Estimates, from a fitted model

For each compound: ML-estimated electron affinity [electron volts]; ML-estimated compression modulus [GPa]
H5WCI3O2 = 3.8 12
As2Fe2K2S9 = 4.0 21
HgH4C2IO5 = 3.1 17
Br4CuSr = 4.7 23
Ag2H12C3N6Cl2O3 = 3.0 19
AgAs3C2F4O2 = 3.4 15
TeCl6 (Pnma) = 5.3 7.6
RuO0.06Se1.94 = 4.2 160
Zn0.37Sn1.63N2 = 4.2 120
KBr0.98Cl0.02 = 0.9 15
SeI4 = 4.4 10
CsAg = 1.7 9
H6PbCNO3 = 2.2 23
BrC2N3OSn = 3.7 12
Hg9Se3Te8Tl4 = 4.1 28
BaC3S6Se = 3.0 14
Cu3Sb0.31Ge0.69Se4 = 4.9 64
BaK2SnTe4 = 3.5 16
InAs0.12P0.88 = 4.6 67
Zn0.91Sn1.09N2 = 4.7 140
N2Na3Sm = 1.6 61
Zn0.23Sn1.77N2 (P6_3mc, hexagonal) = 4.3 110
C0.85N0.15 = 3.0 90
Cu3H5N2OSn = 3.1 30
Cl13Na7Rh2 = 4.0 21
Cl7Pd2Rb3 = 3.6 13
F3H6NOTe = 2.8 17
BCs (Pm-3m, cubic) = 1.5 12
BaGa3LiP2Se11 = 3.6 32